Ta$_4$AlC$_3$(0001) covered by TaIr$_3$(110), lattice match 2 by ML-r²SCAN+rVV10 → shortest distance across 2.56 Å
Al21 Rh4 (Cmce) by ML-r²SCAN → mean interband ε2 from 800 to 2500 nm 54.0
H10 N6 O2 Pt8 (P2$_1$/c) by ML-r²SCAN + SOC → valence spin splitting coefficient α 0.0000 eV Å
C1 Mn1 Ni6 Ta1 (Fm$\bar{3}$m) by ML-r²SCAN → states at the Fermi level 0.453 per eV per atom
amorphous Sn$_{10}$Sb$_{59}$Se$_{31}$ (at.%) by ML-r²SCAN+rVV10 (remark: a learned potential made the glass) → mean bond length 2.818 Å
Li2 Mo1 Se4 (I$\bar{4}$2m) by ML-r²SCAN+rVV10 shifted to the HSE06 gap → refractive index at long wavelengths 2.62
Cr1 La3 O6 (R$\bar{3}$) by ML-r²SCAN+U → hydrostatic bulk modulus 129 GPa
Ba2Mn2IrN5 (I4/mmm) by ML-r²SCAN → width of hyperbolic range 0.127 eV